{"compound": "a-HfSiO4–Ba3Rh interface", "method": "ML-r2SCAN", "remark": "a learned potential made the glass", "unrelaxed interfacial separation energy per unit area [J/m2]": 2.25}
{"compound": "Co3Ti on amorphous Al2O3 with 7 O/nm² between them", "method": "ML-r2SCAN", "remark": "a learned potential made the glass", "unrelaxed interfacial separation energy per unit area [J/m2]": 2.72}
{"compound": "a-HfO2–Sb3Tl interface", "method": "ML-r2SCAN", "remark": "a learned potential made the glass", "unrelaxed interfacial separation energy per unit area [J/m2]": 0.38}
{"compound": "a-HfO2–largely disordered TiZn interface", "method": "ML-r2SCAN", "remark": "a learned potential made the glass", "unrelaxed interfacial separation energy per unit area [J/m2]": 3.29}
{"compound": "a-HfO2–crystalline Ta3Lu interface", "method": "ML-r2SCAN", "remark": "a learned potential made the glass", "unrelaxed interfacial separation energy per unit area [J/m2]": 3.79}
{"compound": "a-HfO2–crystalline MoNb interface, with 7 O/nm² at the interface", "method": "ML-r2SCAN", "remark": "a learned potential made the glass", "unrelaxed interfacial separation energy per unit area [J/m2]": 2.72}
{"compound": "a-Al2O3–crystalline RuZrC2 interface, with 7 O/nm² at the interface", "method": "ML-r2SCAN", "remark": "a learned potential made the glass", "unrelaxed interfacial separation energy per unit area [J/m2]": 1.86}
{"compound": "a-ZrO2–Bi3Pb interface", "method": "ML-r2SCAN", "remark": "a learned potential made the glass", "unrelaxed interfacial separation energy per unit area [J/m2]": 0.23}
{"compound": "a-Al2O3–MnMo interface", "method": "ML-r2SCAN", "remark": "a learned potential made the glass", "unrelaxed interfacial separation energy per unit area [J/m2]": 2.36}
{"compound": "largely disordered MoCd on amorphous Al2O3 with 4.5 O/nm² between them", "method": "ML-r2SCAN", "remark": "a learned potential made the glass", "unrelaxed interfacial separation energy per unit area [J/m2]": 2.17}
{"compound": "a-HfSiO4–Au3Ba interface, with 2 O/nm² at the interface", "method": "ML-r2SCAN", "remark": "a learned potential made the glass", "unrelaxed interfacial separation energy per unit area [J/m2]": 1.53}
{"compound": "La3Sb on amorphous SiO2", "method": "ML-r2SCAN", "remark": "a learned potential made the glass", "unrelaxed interfacial separation energy per unit area [J/m2]": 2.48}
{"compound": "a-Al2O3–Cu3Os interface, with 7 O/nm² at the interface", "method": "ML-r2SCAN", "remark": "a learned potential made the glass", "unrelaxed interfacial separation energy per unit area [J/m2]": 2.21}
{"compound": "a-Al2O3–CdMg interface, with 7 O/nm² at the interface", "method": "ML-r2SCAN", "remark": "a learned potential made the glass", "unrelaxed interfacial separation energy per unit area [J/m2]": 3.46}
{"compound": "a-ZrO2–CaTa interface, with 7 O/nm² at the interface", "method": "ML-r2SCAN", "remark": "a learned potential made the glass", "unrelaxed interfacial separation energy per unit area [J/m2]": 3.22}
{"compound": "a-HfSiO4–largely disordered CaCd interface, with 7 O/nm² at the interface", "method": "ML-r2SCAN", "remark": "a learned potential made the glass", "unrelaxed interfacial separation energy per unit area [J/m2]": 2.42}